crystal	method	remark	conduction band offset ΔE_c (positive if lower in the first layer) [eV]
junction between In0.5Al0.3125Ga0.1875P and Zn0.625Mg0.375S0.6875Se0.3125 on GaAs(001)	ML-HSE06 + SOC	this method failed a lab check	-0.01
Cd0.8125Mg0.1875Se/GaP on InP(110)	ML-HSE06 + SOC	this method failed a lab check	0.10
ZnSe/GaAs0.9375Sb0.0625 on GaAs(001)	ML-HSE06 + SOC	this method failed a lab check	-0.15
junction between InAs0.875Sb0.125 and MgS on InP(001)	ML-HSE06 + SOC	this method failed a lab check	1.34